Estimates for ideal, clean interfaces

Sb(0001)/MoC(10−10) (tungsten carbide type) stack by ML-r2SCAN+rVV10 (remark: this method has passed no lab check, and failed one on pairs that react) -> interfacial work of separation 1 J m-2
Fm-3m YH2(110) on Fm-3m YP(100) by ML-r2SCAN+rVV10 -> interfacial work of separation 1.2 J m-2
ErSb(100) covered by CoSi(110) by ML-r2SCAN+rVV10 -> interfacial work of separation 1.6 J m-2
I4/mmm VNi3(001) on Fd-3m ZrMo2(110) by ML-r2SCAN+rVV10 -> interfacial work of separation 4.7 J m-2